Machine-learning estimates, not calculations

Crystal; Space group; System; Method; Result
zircon-type ZrSiO4; -; Ca in place of one Si atom next to Hf in place of one Zr atom; surrogate HSE06; energy lowering upon pairing, Ca_Si(-1) + Hf_Zr(0) → Ca_Si–Hf_Zr(-1) 0.28 eV
wurtzite AlN; -; P on N's site next to Sc on Al's site; ML-HSE06; binding energy associated with P_N(+3) + Sc_Al(0) + h⁺ → P_N–Sc_Al(+4) 0.71 eV
ZnTe; F-43m; As on Te's site next to interstitial Ni; ML-HSE06; binding energy (positive if they attract) (between neutral defects) 1.1 eV
cubic Y2O3; Ia-3; nearest-neighbour configuration of one Ga atom in place of a host Y atom and substitutional Be on the Y site; ML-HSE06; neutral complex dissociation energy 0.63 eV
Hf0.5Zr0.5O2 in hafnia's polar orthorhombic form, with Hf and Zr in alternate (001) planes; -; interstitial Fe paired with an extra, interstitial Mn atom; ML-estimated HSE06; neutral complex dissociation energy 0.48 eV
alpha-GaN; -; interstitial N complexed with vanadium at an interstitial site; estimated HSE06; E_bind (Fermi level at the conduction band minimum, positive = bound) 1.98 eV
monoclinic ZrO2; -; 1NN complex of the O_Zr substitutional defect with La occupying one Zr site; ML-predicted HSE06; equilibrium binding energy at mid-gap 0.89 eV
bixbyite Sc2O3; -; complex of Fe at a Sc site and an I_O substitution; ML-predicted HSE06; binding energy of the complex formed via Fe_Sc(+1) + I_O(+3) → Fe_Sc–I_O(+4) 0.21 eV
polar orthorhombic HfO2; Pca21; As_Hf-Ti_Hf pair; surrogate HSE06; binding energy (positive if they attract) (between neutral defects) 0.3 eV
h-BN; -; Ga_N-Hf_B complex; ML-estimated HSE06; defect-pair binding energy for Ga_N(-1) + Hf_B(0) → Ga_N–Hf_B(-1) 3.47 eV
diamond; -; nearest-neighbor pair of an extra, interstitial Co atom and substitutional S on the C sublattice; estimated HSE06; binding energy at E_F = the valence band's top -2.7 eV
zinc-blende InP; -; Cd in place of one In atom paired with Sb substituting for In; ML-HSE06; binding energy in the neutral charge state 1.7 eV
crystalline InGaZnO4, with Ga and Zn ordered in rows; -; Sn on In's site next to Y on Ga's site; surrogate HSE06; complex binding energy with E_F at the conduction band's bottom 0.04 eV
α-quartz SiO2; -; nearest-neighbor pair of substitutional yttrium on the silicon sublattice and tin on the silicon site; ML-estimated HSE06; pair binding energy at total charge -2 -0.99 eV
wurtzite ZnO; -; Fe on Zn's site next to Sc on Zn's site; surrogate HSE06; binding energy, neutral complex from neutral partners 0.12 eV
fluorite CeO2; -; Se on O's site next to interstitial N; ML-estimated HSE06; binding energy (positive if they attract) (Se_O(0) + N_i(-1) → Se_O–N_i(-1)) 0.22 eV